# A fitted model's guesses for real and hypothetical materials

| formula | space group | method | remark | result |
|---|---|---|---|---|
| ordered YTe$_{0.8}$S$_{0.2}$ | I4/mmm, #139 | ML-r2SCAN+rVV10 | - | heat of formation with spin-orbit effects included -1.67 eV atom⁻¹ |
| ordered Mg$_{0.2}$Cd$_{0.8}$S | I$\bar{4}$, #82 | ML-r2SCAN+rVV10 and r2SCAN | - | maximum squared thickness-shear coupling factor 5.2 % |
| amorphous aluminum silicon boron oxynitride (Al$_{0.51}$Si$_{0.44}$B$_{0.05}$O$_{1.405}$N$_{0.21}$) | - | ML-r2SCAN with HSE06's shift | a learned potential made the glass; this method failed a lab check | RI at 633 nm 1.640 |
| CoSi(110) [P2$_1$3] grown on SnO$_2$(110) [P4$_2$/mnm] | - | ML-r2SCAN+rVV10 | - | shortest interatomic distance across the interface 1.66 Å |
| Al1 Au4 Fe9 In2 Pd1 | Cmmm, #65 | ML-DFT (r2SCAN) | - | imaginary part of the interband dielectric function at 1.25 eV 24.7 |
| Sc2Ti3NbIr2Ru4 | Pmmm | ML-DFT (r2SCAN) | - | imaginary part of the interband dielectric function at 1.25 eV 22.5 |
| N4 Pt8 Sr1 | I4/m, #87 | ML-DFT (r2SCAN) | - | C11 247 GPa |
| Cu1 H2 Ir6 Ru3 | P3m1, #156 | ML-DFT (r2SCAN) | - | imaginary part of the interband dielectric function at 0.75 eV 97 |
| Ca2 Mg1 Pt4 Zn3 | P$\bar{4}$m2, #115 | ML-DFT (r2SCAN) | - | imaginary part of the interband dielectric function at 3 eV 9.1 |
| La4 Li1 Tl3 | P2$_1$2$_1$2$_1$, #19 | ML-DFT (r2SCAN) | - | imaginary part of the interband dielectric function at 2 eV 20.2 |
| Mn1 Na6 Te4 | P6$_3$mc, #186 | ML-r2SCAN+rVV10 | - | valence-band separation E$_{v1}$ − E$_{v2}$ within the VBM spin channel 0.007 eV |
| Co3 O20 S1 Sc9 | P2$_1$2$_1$2$_1$, #19 | ML-r2SCAN+U | - | average phonon frequency 391 cm^-1 |